Predictions of a model fitted to DFT:

- Ge₄InSr₂Zn₃ (space group P4̄m2): ML-r2SCAN sunlight absorbed by an opaque piece 42.9 %
- ScMnNb12In3Fe4 (space group P4/mmm): ML-r2SCAN sunlight absorbed by an opaque piece 37.7 %
- Pd₃Ru₃Ta₂ (space group Pmmm): ML-r2SCAN sunlight absorbed by an opaque piece 37.1 %
- Cu₃Dy₉Ni₉SiTc (space group Cmcm): ML-r2SCAN sunlight absorbed by an opaque piece 39.7 %
- In₅SnY₆ (space group Cmmm): ML-r2SCAN sunlight absorbed by an opaque piece 39.6 %
- B₄Ti₃ (space group Immm): ML-r2SCAN sunlight absorbed by an opaque piece 48.1 %
- Y2GeSe (space group I41/amd): ML-r2SCAN sunlight absorbed by an opaque piece 60.8 %
- LaScSe₂ (space group R3m): ML-r2SCAN+rVV10 sunlight absorbed by an opaque piece 51.1 %
- AgCuIr₂ (space group R3̄m): ML-r2SCAN sunlight absorbed by an opaque piece 28.4 %
- Mg₇Sn₄ (space group Immm): ML-r2SCAN+rVV10 sunlight absorbed by an opaque piece 41.7 %
- Bi₁₂NiRh₄ (space group Im3̄): ML-r2SCAN+rVV10 sunlight absorbed by an opaque piece 36.9 %
- La₆MgPd₂ (space group Fmmm): ML-r2SCAN+rVV10 sunlight absorbed by an opaque piece 35.9 %
- AlMg₇Pd₅Y (space group P4₂/mmc): ML-r2SCAN sunlight absorbed by an opaque piece 26.6 %
- DyHg₃ (space group P6₃/mmc): ML-r2SCAN sunlight absorbed by an opaque piece 28.0 %
- FeIrMo (space group P4/nmm): ML-r2SCAN sunlight absorbed by an opaque piece 34.0 %
- CoO₆Sr₂Ti (space group P4/mmm): ML-r2SCAN+U sunlight absorbed by an opaque piece 70.2 %
- BCo₅₆Ni₅Si₈ (space group Fmm2): ML-r2SCAN sunlight absorbed by an opaque piece 33.7 %
- TiIr2Pt (space group P4/mmm): ML-r2SCAN sunlight absorbed by an opaque piece 37.7 %
- NiSn₃SrTe₇ (space group Cmcm): ML-r2SCAN+rVV10 sunlight absorbed by an opaque piece 52.7 %
- C₃Mo₃Ti (space group Pm3̄m): ML-r2SCAN sunlight absorbed by an opaque piece 38.4 %
- La3ScP4 (space group Cmmm): ML-r2SCAN+rVV10 sunlight absorbed by an opaque piece 63.7 %
- HfRh₃Sn (space group Pm3̄m): ML-r2SCAN sunlight absorbed by an opaque piece 49.5 %
- Ba₂Bi₄Ir₃Pt (space group P4̄m2): ML-r2SCAN sunlight absorbed by an opaque piece 45.6 %
- MnSe₄Ti (space group C2/m): ML-r2SCAN+rVV10 sunlight absorbed by an opaque piece 58.6 %